Machine-learning estimates, not calculations

Q: What does ML-predicted HSE06 hybrid DFT give for Al on C's site next to Sc on Si's site in 4H-SiC (space group P63mc)?
A: The binding energy (positive if they attract) (Al_C(+1) + Sc_Si(0) → Al_C–Sc_Si(+1)) is 1.53 eV.